These calculated values have been blurred a little, so none is exact

1. AlN, C-Zr pair (C_N–Zr_Al): approximate HSE association energy for Fermi energy at the conduction band edge (> 0 is attractive) -0.09 eV
2. tetragonal HfSiO4 [No. 141], Al-La pair (Al_Si–La_Hf): approximate HSE (remark: Al_Si–La_Hf can rearrange into a lower defect) association energy for (Al_Si-La_Hf) (q = -1) formed from Al_Si (q = 0) + La_Hf (q = -1) (> 0 is attractive) -0.27 eV
3. GaN, B-Be pair (B_Ga–Be_i): approximate HSE association energy for (B_Ga-Be_i) (q = 0) formed from B_Ga (q = 0) + Be_i (q = +2) + 2 e⁻ (> 0 is attractive) 1.49 eV
4. 4H-SiC [No. 186], Al-P pair (Al_Si–P_C): approximate HSE association energy for (Al_Si-P_C) (q = 0) formed from Al_Si (q = -1) + P_C (q = +1) (> 0 is attractive) 0.5 eV
5. ZnO, Al-Ga pair (Al_Zn–Ga_Zn): approximate HSE association energy for neutral defects (> 0 is attractive) -0.31 eV
6. Si, In-H pair (In_Si–H_i): approximate HSE association energy for neutral defects (> 0 is attractive) 1.95 eV
7. Si2N2O [Cmc21], C on N's site next to N on O's site: approximate HSE association energy for (C_N-N_O) (q = -1) formed from C_N (q = 0) + N_O (q = -1) (> 0 is attractive) -0.1 eV
8. monoclinic ZrO2 [P21/c], Sc on Zr's site next to Sc on Zr's site: approximate HSE association energy for neutral defects (> 0 is attractive) 2.05 eV